formula & space group & system & functional & remark & result \\
\hline
MgMnTe$_2$ & R$\bar{3}$m, no. 166 & - & ML-r²SCAN & - & B$_0$ 52 GPa \\
Al4Cu7Bi3Te14As8 & C2/m & - & ML-DD-r2SCANH with spin-orbit coupling & - & estimated band gap 0.68 eV \\
PbZr$_{0.5}$Sn$_{0.5}$O$_3$/Ca$_{0.5}$Pb$_{0.5}$Zr$_{0.5}$Hf$_{0.5}$O$_3$ interface, (001) orientation, at the in-plane lattice constant of YInO$_3$ & - & - & an ML model of a dielectric-dependent hybrid + spin-orbit coupling & this method failed a lab check & valence band offset (PbZr$_{0.5}$Sn$_{0.5}$O$_3$ relative to Ca$_{0.5}$Pb$_{0.5}$Zr$_{0.5}$Hf$_{0.5}$O$_3$) -0.45 eV \\
Mg$_4$NCl$_5$ & Immm, no. 71 & - & ML-r2SCAN+rVV10 & - & estimated band gap 4.26 eV \\
Cs$_4$FeWO$_8$ & P2$_1$/m, no. 11 & - & ML-PBEsol+U & without LO-TO splitting & highest phonon wavenumber at q = 0 (without LO–TO splitting) 931 cm-1 \\
a-Al$_{31.5}$B$_{4.7}$Si$_{3.1}$O$_{60.6}$ & - & - & ML-r²SCAN & a learned potential made the glass & dielectric constant κ (static) 7.6 \\
CdS(0001) contacted by NiSb & - & - & ML-r²SCAN & - & specific interfacial energy 0.72 J m-2 \\
monolayer PtS$_2$ contacted by Rh(111) & - & - & ML-r2SCAN+rVV10 with HSE06 band edges & this method failed a lab check & n-type SBH 1.30 eV \\
Pnma BaCl2(001) on Pnma SrCaGe(001), fit 2 & - & - & ML-r2SCAN+rVV10 with HSE06 band edges & - & valence band offset (BaCl$_2$ relative to SrCaGe) -4.97 eV \\
RbKPtSe$_2$ & Imm2, no. 44 & - & ML-r2SCAN+rVV10 & - & formation energy from the elements -1.05 eV/atom \\
iron-gallium-phosphorus metallic glass (76 at.% Fe, 2 at.% Ga and 22 at.% P) & - & - & ML-r²SCAN & a learned potential made the glass; the modulus is about 15% above a fully relaxed glass's & Young's modulus E 148 GPa \\
Y5Ge6 & Cmmm & - & ML-HSE & - & estimated band gap 0.00 eV \\
H$_3$SbTe$_6$ & P2$_1$/m, no. 11 & - & ML-r2SCAN+D4 & - & estimated band gap 0.36 eV \\
SrMnHf$_2$S$_6$ & Pmm2, no. 25 & - & ML-r2SCAN and r2SCAN+rVV10 & - & total (electronic + ionic) dielectric constant 23.0 \\
RbInO$_2$ & I$\bar{4}$2d, no. 122 & Cl interstitial (Cl$_{\mathrm{i}}$) & an ML model of the study of a defect (r2SCAN, against HSE06's band edges) & further charges may be stable & defect formation enthalpy at mid-gap E$_F$ under the growth conditions most favourable to the defect 2.38 eV \\
As$_2$Se$_2$S & P2$_1$/c, no. 14 & F-on-S substitution (F$_{\mathrm{S}}$), under the most favorable growth conditions for the defect & ML-r2SCAN with HSE06 band edges & further charges may be stable & defect formation energy at mid-gap 1.01 eV \\